However they are worded, all statements below give machine-learned estimates of the named method's results, not calculations or measurements. Some random noise has been added.

Within the ML-estimated r2SCAN approximation, the segregation energy (minimum dopant energy over interface sites minus its energy within the semiconductor) for Te substituting for Ge sitting between the LaSi film and the Ge(110) surface (remark: an idealized interface) takes the value -3.0 eV.
Property: interfacial segregation energy; system: an interface between ErAu (relaxed from COD 1510124) and Si(111) containing an extra Ti atom between lattice sites (remark: an idealized interface); ML-estimated r2SCAN value: -0.60 eV.
Going by ML-estimated HSE06, the neutral complex binding energy for interstitial W and substitutional Pd on the Sc site in adjacent positions in the Sc2O3 (Ia-3) lattice should be 3.4 eV.
According to ML-estimated r2SCAN+rVV10, the relaxed work of separation for an overlayer of RuAl(110) on TiC(001) (rock salt structure) with 4.0e14 N atoms per square centimetre at the buried interface (remark: this method has passed no lab check, and failed one on pairs that react) equals 2.86 J/m2.
Checked the ML-estimated r2SCAN+rVV10 work of separation (relaxed, with the impurity staying on whichever surface gives the lower energy) for a film of Pt(111) on CeO2(111) (fluorite structure) with S at a coverage of 1/2 ML at the interface (remark: this method failed a lab check: a work of adhesion's change between two substrates) and got 0.5 J/m².
For interstitial Cu and a substitutional Pd atom on neighbouring sites in silicon, ML-estimated HSE06 gives the binding energy (cost of moving the two defects far apart, all species neutral) as 1.75 eV.
For TiN(001) in contact with rhenium diboride-type ReB2(11-20) across an interface containing an amount of S equivalent to 0.62 ML (remark: not checked against measurements), the relaxed interfacial work of separation expected from ML-estimated r2SCAN is 0.17 J/m2.
The ML-estimated HSE06 number for the pair binding energy (energy of the isolated neutral defects minus that of the neutral pair) of the 1NN complex of Bi occupying one Se site with one Zr atom adsorbed on the sheet in monolayer WSe2 is 0.4 eV.
The ML-estimated r2SCAN result for the relaxed separation work of the Ag(001)/NbSi2(11-21) (C40 structure) interface after the addition of B at 11.2 atoms per nm² (remark: not checked against measurements) is 1.3 J/m2.
We report the ML-estimated HSE06 binding energy (neutral pair relative to its separate neutral parts, positive if bound) for Ge (Fd-3m) with W on a host lattice site sitting right next to a substitutional C atom as 1.4 eV.
If ML-estimated HSE06 is used for Bi on the N sublattice directly beside one Se atom in place of a host N atom in β-Si3N4, the resulting neutral-state binding energy is 0.13 eV.
Using ML-estimated HSE06, we find that the neutral binding energy (referenced to the two isolated neutral defects, positive if pairing is favoured) for the nearest-neighbour configuration of the B-on-Ga substitution and Sc on the Ga sublattice in GaSb is 0.1 eV.
The value we adopt for the ML-estimated r2SCAN segregation energy of the Yb3Si5/Ge(001) interface with a single Au interstitial (remark: an idealized interface) is -1.7 eV.
The ML-estimated r2SCAN functional places the work of separation (relaxed separated slabs minus the joined interface, per unit area, with the impurity on its preferred side) for an overlayer of Rh(001) on fluorite-type CaF2(111) with Cl at a coverage of 0.13 ML at the buried interface (remark: not checked against measurements) at about 0.1 J/m2.
In this work, the defect binding energy (pair and separate parts all uncharged, positive means bound) for substitutional Ru on the Ge site with H at an interstitial site as its nearest neighbour in Ge (Fd-3m) at the ML-estimated HSE06 level is 2.1 eV.
What does ML-estimated r2SCAN+rVV10 give for the work of separation of the CoAl(110)/V-ended aluminium diboride-type VB2(0001) stack with 8.3e14 B atoms per square centimetre between the layers (remark: this method has passed no lab check, and failed one on pairs that react)? 4.8 J/m2.
